ML-r2SCAN+U predicts that BiCrTeO6 [P-31c] has a predicted least direct gap slope with log volume of -1.61 eV.
ML-r2SCAN+U predicts that Ca2LuMoO6 (calcium lutetium molybdenum oxide) [C2/m] has a distance to the next valence band of its spin of 1.728 eV.
ML-r2SCAN gives Sr3Cu2O4 (strontium copper oxide) [R-3m] a vibrational free energy (200 K) of 27.4 meV/atom.
ML-r2SCAN+rVV10 predicts that La4VBi2Te (lanthanum vanadium bismuth telluride) [I-4m2] has a Young's modulus of 74 GPa.